Values estimated by a neural network (not simulated directly).

Al3Sc(111) in contact with X1 oxyorthosilicate-type La2SiO5(−101)
functional: ML-r²SCAN+rVV10 with HSE06 band edges
electron barrier height: 2.14 eV